* spinel MnIn₂O₄, neutral point defect Vac(Mn), μ_Mn at the Mn-rich limit: ML-r²SCAN formation energy 5.54 eV
* orthorhombic La₂YAlTe₆ (space group Cmc2₁), neutral point defect Vac(Al), μ_Al at the Al-rich limit: ML-r²SCAN formation energy 3.20 eV
* hexagonal TlTmHf₂O₂ (space group P6₃/mmc), neutral point defect Vac(O), μ_O at the O-rich limit: ML-LDA formation energy 5.92 eV
* Er4Ga7Ge6 (space group Im-3m), neutral Ge vacancy, Ge-rich: ML-r²SCAN formation energy -0.03 eV
* tetragonal HfTaC₂ (space group P4/mmm), neutral point defect Vac(C), μ_C at the C-rich limit: ML-r²SCAN formation energy 0.96 eV
* orthorhombic Zr₃NbN₃ (space group Cmcm), neutral point defect Vac(N), μ_N at the N-rich limit: ML-r²SCAN formation energy 3.48 eV
* Tl2HgKTeSe3 (space group Cm), neutral Tl vacancy, Tl-rich: ML-r²SCAN formation energy 1.26 eV
* monoclinic Y₃SiS₂ (space group C2/m), neutral point defect Vac(S), μ_S at the S-rich limit: ML-r²SCAN formation energy 4.98 eV
* LaTiSi2 (space group Cmcm), neutral La vacancy, La-rich: ML-r²SCAN formation energy 4.14 eV
* orthorhombic Mg₃RhCu (space group Cmcm), neutral point defect Vac(Mg), μ_Mg at the Mg-rich limit: ML-r²SCAN formation energy 1.40 eV
* BaAuIn3 (space group I4mm), neutral In vacancy, In-rich: ML-LDA formation energy 1.26 eV
* AuHg2NaS4 (space group Cm), neutral Au vacancy, Au-rich: ML-r2SCAN+rVV10 formation energy 1.29 eV
* trigonal La₃Ag₂In (space group P3̄m1), neutral point defect Vac(In), μ_In at the In-rich limit: ML-r²SCAN formation energy 1.92 eV
* tetragonal BiAsO₄ (bismuth orthoarsenate) (space group I4₁/amd), neutral point defect Vac(Bi), μ_Bi at the Bi-rich limit: ML-r²SCAN formation energy 8.39 eV
* ZrB (space group Cmcm), neutral B vacancy, B-rich: ML-r²SCAN formation energy 2.67 eV
* tetragonal CaPdSi₃ (space group I4mm), neutral point defect Vac(Pd), μ_Pd at the Pd-rich limit: ML-r²SCAN formation energy 2.62 eV
* PtB2 (space group P6/mmm), neutral B vacancy, B-rich: ML-r²SCAN formation energy -0.78 eV
* monoclinic Tl₂Pt₃HfSe₆ (space group Cm), neutral point defect Vac(Tl), μ_Tl at the Tl-rich limit: ML-r²SCAN formation energy 1.15 eV
* HgAl2O4 (space group Fd-3m), neutral Hg vacancy, Hg-rich: ML-r²SCAN formation energy 3.41 eV
* cubic Nd₂Sn₂O₇ (neodymium tin oxide) (space group Fd3̄m), neutral point defect Vac(O), μ_O at the O-rich limit: ML-r²SCAN formation energy 4.79 eV
* rhombohedral Mn₃TiS₆ (space group R3), neutral point defect Vac(Ti), μ_Ti at the Ti-rich limit: ML-r²SCAN formation energy 5.25 eV
* trigonal ordered Ba₀.₅Ca₀.₅Te (space group P3), neutral point defect Vac(Te), μ_Te at the Te-rich limit: ML-r2SCAN+rVV10 formation energy 4.40 eV
* orthorhombic ScRhSn₂ (space group Pnma), neutral point defect Vac(Rh), μ_Rh at the Rh-rich limit: ML-r²SCAN formation energy 2.07 eV
* tetragonal La₂SbSe (space group P4/mmm), neutral point defect Vac(Se), μ_Se at the Se-rich limit: ML-r2SCAN+rVV10 formation energy 5.13 eV